glassy indium-silicon-tellurium-selenium (17 at.% In, 30 at.% Si, 41 at.% Te and 12 at.% Se) by ML-r2SCAN+rVV10 (remark: a learned potential made the glass) => Young's modulus (Y) 26.2 GPa
amorphous iron-nickel-zirconium (47 at.% Fe, 30 at.% Ni and 23 at.% Zr) by ML-r2SCAN meta-GGA (remark: a learned potential made the glass; the modulus is about 15% above a fully relaxed glass's) => Young's modulus (Y) 116 GPa
amorphous Si32C46N22 at 2.346 g/cm³ by ML-r2SCAN+rVV10 (remark: a learned potential made the glass) => Young's modulus (Y) 182 GPa
amorphous Fe78Pt11B11 oxide by ML-r2SCAN+rVV10 (remark: a learned potential made the glass) => Young's modulus (Y) 90 GPa
amorphous Si48Sr27Ge25 oxide by ML-r2SCAN+rVV10 (remark: a learned potential made the glass) => Young's modulus (Y) 61 GPa
glassy Zr$_{23.7}$Zn$_{14.5}$O$_{61.8}$ by ML-r2SCAN+rVV10 (remark: a learned potential made the glass) => Young's modulus (Y) 124 GPa
glassy Ca$_{33.6}$Al$_{13.1}$O$_{53.3}$ by ML-r2SCAN+rVV10 (remark: a learned potential made the glass) => Young's modulus (Y) 80 GPa
amorphous Si67Hf33 oxide by ML-r2SCAN+rVV10 (remark: a learned potential made the glass) => Young's modulus (Y) 75 GPa
glassy Zn$_{19}$Zr$_{13.9}$Hf$_{6.7}$O$_{60.3}$ by ML-r2SCAN+rVV10 (remark: a learned potential made the glass) => Young's modulus (Y) 118 GPa
glassy BC$_{3}$ (2.468 g/cc) by ML-r2SCAN+rVV10 (remark: a learned potential made the glass) => Young's modulus (Y) 340 GPa
glassy Si-Al-W-O (cation ratio Si:Al:W = 81:15:4) by ML-r2SCAN+rVV10 (remark: a learned potential made the glass) => Young's modulus (Y) 67 GPa
glassy Sn$_{20.2}$Si$_{7.4}$Mg$_{4.6}$Al$_{3.2}$O$_{64.6}$ by ML-r2SCAN+rVV10 (remark: a learned potential made the glass) => Young's modulus (Y) 113 GPa
glassy tantalum-carbon-nitrogen-hydrogen (16 at.% Ta, 46 at.% C, 15 at.% N and 23 at.% H, 2.404 g/cc) by ML-r2SCAN+rVV10 (remark: a learned potential made the glass) => Young's modulus (Y) 232 GPa
amorphous molybdenum-zirconium-titanium (68 at.% Mo, 24 at.% Zr and 8 at.% Ti) by ML-r2SCAN meta-GGA (remark: a learned potential made the glass; the modulus is about 15% above a fully relaxed glass's) => Young's modulus (Y) 113 GPa
amorphous Nb92Y8 oxide by ML-r2SCAN+rVV10 (remark: a learned potential made the glass) => Young's modulus (Y) 67 GPa
amorphous cobalt-tungsten-boron (73 at.% Co, 11 at.% W and 16 at.% B) by ML-r2SCAN meta-GGA (remark: a learned potential made the glass; the modulus is about 15% above a fully relaxed glass's) => Young's modulus (Y) 186 GPa
glassy gallium-tellurium-selenium (35 at.% Ga, 36 at.% Te and 29 at.% Se) by ML-r2SCAN+rVV10 (remark: a learned potential made the glass) => Young's modulus (Y) 28.6 GPa
amorphous Y68Al32 oxynitride with 13% N by ML-r2SCAN+rVV10 (remark: a learned potential made the glass) => Young's modulus (Y) 116 GPa
glassy silicon-nitrogen-oxygen (60 at.% Si, 35 at.% N and 5 at.% O, 2.254 g/cc) by ML-r2SCAN+rVV10 (remark: a learned potential made the glass) => Young's modulus (Y) 126 GPa
glassy La$_{25.6}$Zr$_{8.3}$Hf$_{3.8}$O$_{62.4}$ by ML-r2SCAN+rVV10 (remark: a learned potential made the glass) => Young's modulus (Y) 93 GPa
glassy Sc$_{25.2}$Al$_{14.8}$O$_{60}$ by ML-r2SCAN+rVV10 (remark: a learned potential made the glass) => Young's modulus (Y) 140 GPa
amorphous Fe29Ni44B20P7 by ML-r2SCAN meta-GGA (remark: a learned potential made the glass; the modulus is about 15% above a fully relaxed glass's) => Young's modulus (Y) 148 GPa
glassy antimony-selenium (21 at.% Sb and 79 at.% Se) by ML-r2SCAN+rVV10 (remark: a learned potential made the glass) => Young's modulus (Y) 16.3 GPa
glassy Ge$_{35.3}$Al$_{1.5}$O$_{44.3}$N$_{19}$ by ML-r2SCAN+rVV10 (remark: a learned potential made the glass) => Young's modulus (Y) 78 GPa